Machine-learning estimates, not calculations

Compound & Method & Remark & Result \\
\hline
bcc Li(110)/hexagonal MnBi(10-10) interface & ML-estimated r2SCAN+rVV10 & - & work of separation per unit area 1.5 J/m2 \\
Pm-3m ErMg(111) on Fm-3m HgPo(100) & ML-estimated r2SCAN+rVV10 & - & work of separation per unit area 2.8 J/m2 \\
film of Ru(0001) on Pd2Si(10−11) (Fe2P type) & ML-estimated r2SCAN+rVV10 & this method has passed no lab check, and failed one on pairs that react & interface separation energy 3.6 J/m2 \\
cubic Nb3Pt(110)/β-Mo2N(001) interface & ML-estimated r2SCAN+rVV10 & - & work of separation per unit area 4.3 J/m2 \\
Fm-3m Au(110) on Fm-3m LaH2(111) & ML-estimated r2SCAN+rVV10 & - & work of separation per unit area 2.4 J/m2 \\
trigonal CaCd2Sb2(0001)/trigonal Ac2O3(0001) interface & ML-estimated r2SCAN+rVV10 & - & work of separation per unit area 0.8 J/m2 \\
cubic RuAl(110)/cubic V3Sb(110) interface & ML-estimated r2SCAN+rVV10 & - & work of separation per unit area 4.8 J/m2 \\
Pm-3m BaMoO3(100) on P6/mmm LaGa2(10-11) & ML-estimated r2SCAN+rVV10 & - & work of separation per unit area 2 J/m2 \\
F-43m ZnSe(100) on Fddd RuAl2(001) & ML-estimated r2SCAN+rVV10 & - & work of separation per unit area 1.1 J/m2 \\
β-W(100)/orthorhombic Ba2ZnSb2(010) interface & ML-estimated r2SCAN+rVV10 & this method failed a lab check: work of separation & work of separation per unit area 2 J/m2 \\
cubic ScAuSn(100)/rhombohedral CuGaO2(01-12) interface & ML-estimated r2SCAN+rVV10 & - & work of separation per unit area 1.2 J/m2 \\
η′-Cu6Sn5(100)/orthorhombic BaZnF4(010) interface & ML-estimated r2SCAN+rVV10 & this method failed a lab check: work of separation & work of separation per unit area 0.4 J/m2 \\